| Compound | Symmetry | System | Functional | Remark | Ionization energy [eV] |
|---|---|---|---|---|---|
| dysprosium oxymolybdate | #15 | (221) slab | ML-r2SCAN | 4f levels left out | 6.49 |
| Rb5NiO2Pt | #123 | (101) slab | ML-r2SCAN+rVV10 | - | 1.68 |
| MnHf2TaN5 | P-1 | (001) surface | ML-r2SCAN | - | 4.07 |
| Ni2SnO4 | #74 | (101) slab | ML-r2SCAN | - | 4.37 |
| Ca2RuCO6 | Pmn21 | (010) surface | ML-r2SCAN | - | 4.70 |
| magnesium sulphide | #131 | (211) slab | ML-r2SCAN+rVV10 | - | 6.17 |
| BaYScTe4 | #10 | (111) slab | ML-r2SCAN | - | 4.92 |
| BaSrZnF6 | #46 | (001) slab | ML-r2SCAN | - | 6.66 |
| KMnAs | P4/nmm | (102) surface | ML-r2SCAN+rVV10 | - | 2.99 |
| TaNbSiTe4 | Pm | (011) surface | ML-r2SCAN | - | 4.74 |
| LiScSnWO6 | #4 | (100) slab | ML-r2SCAN | - | 5.42 |
| InAlTe3 | #9 | (010) slab | ML-r2SCAN+rVV10 | - | 5.26 |